Approximate values from a learned model for possibly hypothetical materials (not first-principles results)

Within ML-r2SCAN with HSE06 band edges, ZnSe (001) contacted by V₃Ge (remark: this method failed a lab check) is found to have a Schottky barrier Φ_n of 1.30 eV.
S replacing O (S_O) in C₃Ca₅O₁₀Se₂ (No. 166) was studied in ML-HSE (remark: further charges may be stable), where its (+/0) thermodynamic transition level above the valence band edge equals 0.38 eV.
Within ML-r2SCAN with HSE06's shift, amorphous Fe44Zn33Si23 oxynitride with 38% N (remark: a learned potential made the glass; this method failed a lab check) is found to have an estimated Tauc gap of 3.25 eV.
BaBeCdF₄O₄Se (1 0 0) (No. 119) was studied in ML-r²SCAN, where its E_surf equals 0.40 J/m^2.
Within ML-r²SCAN, the RuTa–a-SiO₂ interface (remark: a learned potential made the glass; this method failed a lab check) is found to have an effective work function of 4.14 eV.
O₅SrTeTi (No. 15) was studied in an ML model of an optimally tuned hybrid with spin-orbit coupling, where its estimated band-gap energy equals 4.04 eV.
Within ML-r2SCAN+rVV10 with HSE06 band edges, a NbAs (001) contact to NaMgF₃ (001) (remark: this method failed a lab check) is found to have a Schottky barrier Φ_n of 2.27 eV.
Sc₄Se₃U (No. 47) was studied in ML-r²SCAN, where its compression modulus equals 78 GPa.
the In₀.₄₃₇₅Al₀.₅₆₂₅As₀.₈₇₅P₀.₁₂₅/AlSb₀.₆₈₇₅As₀.₃₁₂₅ heterojunction, coherently strained to (110)-oriented ZnTe was studied in ML-HSE06 with spin–orbit coupling (remark: this method failed a lab check), where its valence band offset E_v(first layer) − E_v(second layer) equals -0.31 eV.
Within ML-r²SCAN, As₂O₅ (No. 9) (remark: without LO-TO splitting) is found to have a maximum zone-center phonon frequency (no LO-TO splitting) of 1000 1/cm.
Within ML-r²SCAN, Fe₂MgSi₂Ta (0001) (No. 164) is found to have a work function of 3.19 eV.
Within ML-r2SCAN+rVV10, Au₆Cu₂In (1 1 -1) (No. 12) is found to have an E_surf of 1.24 J/m^2.